Machine-learning estimates, not calculations

With ML-predicted r2SCAN, we obtain for Sn atom at an interstitial site [0] in anatase TiO2 a migration barrier of 1.02 eV.

With ML-HSE06, we obtain for Na(i) in the +1 charge state in GaP [F-43m] (zinc-blende) an energy barrier for diffusion (excluding formation) of 1.06 eV.

Calculations on the 0 state of diffusing Ti interstitials in Y2O3 [Ia-3] (bixbyite) with estimated r2SCAN yield a migration enthalpy of 1.52 eV.

Calculations on vacancy-mediated Nb_Cd (V_Cd partner) in the -2 charge state in zinc-blende CdTe with estimated r2SCAN yield a migration barrier of 1.32 eV.